Rough figures, taken from calculations and perturbed at random

formula & case & method & fixed-charge binding energy for O_N(+1) + H_i(-1) → O_N–H_i(0) [eV] \\
\hline
wurtzite GaN & O on N's site next to interstitial H & approximate HSE06 & 1.13 \\